Machine-learning estimates, not calculations

MgI2(0001) covered by TaO2(110) / ML-r2SCAN+rVV10 (remark: this method failed a lab check: work of separation) / W_sep: 0.32 J m⁻²
PbCl2(100) covered by RuAl(110) / ML-r2SCAN+rVV10 (remark: this method failed a lab check: work of separation) / W_sep: 0.88 J m⁻²
Cu2GeSe3(010) covered by NiSb(0001) / ML-r2SCAN+rVV10 (remark: this method failed a lab check: work of separation) / W_sep: 2.08 J m⁻²
AgScO2(01-12) covered by RhTe(10-11) / ML-r2SCAN+rVV10 (remark: this method failed a lab check: work of separation) / W_sep: 0.97 J m⁻²
RbAu(110) covered by Zr5Si3(10-10) / ML-r2SCAN+rVV10 (remark: this method failed a lab check: work of separation) / W_sep: 1.62 J m⁻²
Ge(111) covered by TbAs(100) / ML-r2SCAN+rVV10 (remark: this method failed a lab check: work of separation) / W_sep: 1.1 J m⁻²
Ag3PS4(010) covered by Pt(110) / ML-r2SCAN+rVV10 (remark: this method failed a lab check: work of separation) / W_sep: 1.82 J m⁻²
P63/mmc Ti2GaC(0001) on Pm-3m SrMnO3(111) / ML-r2SCAN+rVV10 (remark: this method failed a lab check: work of separation) / W_sep: 4.78 J m⁻²
MgAg(111) covered by ZrTe(10-10) / ML-r2SCAN+rVV10 / W_sep: 1 J m⁻²
Ag3AsS4(110) covered by TiP2S6(110) / ML-r2SCAN+rVV10 / W_sep: 0.29 J m⁻²
Pnnm FeAs2(101) on Pnma SrHfO3(010) / ML-r2SCAN+rVV10 / W_sep: 1.03 J m⁻²
Ag(111)/ZnF2(100) (rutile type) interface / ML-r2SCAN+rVV10 (remark: this method has passed no lab check, and failed one on pairs that react) / W_sep: 0.46 J m⁻²
BiSe2(10-1) covered by TaNi3(010) / ML-r2SCAN+rVV10 (remark: this method failed a lab check: work of separation) / W_sep: 3.35 J m⁻²
Y3Ge5(001) covered by LaPd3(100) / ML-r2SCAN+rVV10 / W_sep: 3.77 J m⁻²
CrI3(0001) covered by Nb4O5(201) / ML-r2SCAN+rVV10 (remark: this method failed a lab check: work of separation) / W_sep: 0.65 J m⁻²
Au(110) covered by FePt(101) / ML-r2SCAN+rVV10 / W_sep: 2.59 J m⁻²
HfB12(111) covered by Ti5Al2C3(0001) / ML-r2SCAN+rVV10 / W_sep: 8.38 J m⁻²
BaF2(111) covered by Hf2Te(001) / ML-r2SCAN+rVV10 (remark: this method failed a lab check: work of separation) / W_sep: 0.64 J m⁻²
SrP(10-10) covered by BaNbO3(110) / ML-r2SCAN+rVV10 (remark: this method failed a lab check: work of separation) / W_sep: 1.51 J m⁻²
Ca4As2O(001) covered by Li2CN2(101) / ML-r2SCAN+rVV10 / W_sep: 0.82 J m⁻²
CoSn(20-21) covered by LuMg(110) / ML-r2SCAN+rVV10 / W_sep: 2.71 J m⁻²
P63/mmc BN(0001) on P63/mmc Na3Sb(0001) / ML-r2SCAN+rVV10 / W_sep: 0.29 J m⁻²
Ba(110)/HfSi2(101) (C49 type) interface / ML-r2SCAN+rVV10 (remark: this method has passed no lab check, and failed one on pairs that react) / W_sep: 1.79 J m⁻²
IrO2(110) covered by NbC(100) / ML-r2SCAN+rVV10 / W_sep: 2.52 J m⁻²
Li(111) covered by Cu3Sn(100) / ML-r2SCAN+rVV10 / W_sep: 1.86 J m⁻²
Fd-3m LiZn(111) on I4/mcm KInTe2(100) / ML-r2SCAN+rVV10 (remark: this method failed a lab check: work of separation) / W_sep: 0.74 J m⁻²
P63/mmc Sr(10-11) on Fddd TiSi2(010) / ML-r2SCAN+rVV10 / W_sep: 1.88 J m⁻²
I4/mcm Ta2B(001) on Pm-3m SrMg(100) / ML-r2SCAN+rVV10 / W_sep: 2.58 J m⁻²
Tm(10-10) covered by TaSb2(20-1) / ML-r2SCAN+rVV10 / W_sep: 2.6 J m⁻²
CoO(100) covered by NiAl(110) / ML-r2SCAN+rVV10 (remark: this method failed a lab check: work of separation) / W_sep: 1.41 J m⁻²
Ag(100) covered by W2B(001) / ML-r2SCAN+rVV10 / W_sep: 3.41 J m⁻²
ZnSnAs2(110) covered by Re(10-10) / ML-r2SCAN+rVV10 (remark: this method failed a lab check: work of separation) / W_sep: 2.54 J m⁻²